# Approximate values from a learned model for real and hypothetical materials

Calculations on Ti3BS (space group Cmcm) with ML-r²SCAN yield a R at λ = 450 nm of 46.9 %.
Calculations on NaMgFeF6 (space group P321) with ML-r2SCAN+U yield a vib. free energy (200 K) of 41.7 meV/atom.
Calculations on LaAgTeO (space group P21) with ML-r2SCAN+rVV10 yield a c_v at 298 K of 0.238 J/g·K.
Calculations on tetragonal PtTiGe3 (space group I4mm, No. 107) with ML-r²SCAN yield a R at λ = 650 nm of 60.7 %.